# Surrogate-model predictions for materials that may not exist

Ti(10-11)/Pm(0001) junction
functional: ML-r2SCAN+rVV10
remark: this method failed a lab check
work of separation per unit area: 2.85 J/m^2

Bi₄Ge₃O₁₂(100)/fergusonite-type YVO₄(010) junction
functional: ML-r2SCAN+rVV10
remark: this method failed a lab check
work of separation per unit area: 0.81 J/m^2

I4/mmm TaNi2(001) on P4/nmm LaSF(001)
functional: ML-r2SCAN+rVV10
remark: this method failed a lab check
work of separation per unit area: 1.98 J/m^2

Sr₃P₄(110)/monoclinic BiVO₄(010) junction
functional: ML-r2SCAN+rVV10
remark: this method failed a lab check
work of separation per unit area: 0.97 J/m^2

Nd₂O₃(0001)/cubic GeTe(100) junction
functional: ML-r2SCAN+rVV10
remark: this method failed a lab check
work of separation per unit area: 0.57 J/m^2

Pm-3m HoRh(111) on I4/mmm Sr3Ti2O7(001)
functional: ML-r2SCAN+rVV10
remark: this method failed a lab check
work of separation per unit area: 1.60 J/m^2

SrS(100)/hexagonal YSi₂(10-10) junction
functional: ML-r2SCAN+rVV10
remark: this method failed a lab check
work of separation per unit area: 0.60 J/m^2

Im-3m Ta(110) on R-3m Ge4As2Te7(0001)
functional: ML-r2SCAN+rVV10
remark: this method failed a lab check
work of separation per unit area: 2.33 J/m^2

Au(110)/RhF₃(10-14) junction
functional: ML-r2SCAN+rVV10
remark: this method failed a lab check
work of separation per unit area: 1.54 J/m^2

LaCd(110)/InP(100) junction
functional: ML-r2SCAN+rVV10
remark: this method failed a lab check
work of separation per unit area: 2.16 J/m^2

cubic NbN(100)/Ca₃WO₆(10-1) junction
functional: ML-r2SCAN+rVV10
remark: this method failed a lab check
work of separation per unit area: 1.86 J/m^2

A15 W(110)/In₂O₃(110) junction
functional: ML-r2SCAN+rVV10
remark: this method failed a lab check
work of separation per unit area: 3.47 J/m^2

Be(0001)/Ti₂N(210) junction
functional: ML-r2SCAN+rVV10
remark: this method failed a lab check
work of separation per unit area: 3.44 J/m^2

I4/m CsAgO(110) on Pna21 ZnSiN2(010)
functional: ML-r2SCAN+rVV10
remark: this method failed a lab check
work of separation per unit area: 0.83 J/m^2

NaMgAs(001)/CaSnF₆(01-12) junction
functional: ML-r2SCAN+rVV10
remark: this method failed a lab check
work of separation per unit area: 0.40 J/m^2

F-43m AlP(111)A on Fm-3m Au(110)
functional: ML-r2SCAN+rVV10
remark: this method failed a lab check
work of separation per unit area: 2.12 J/m^2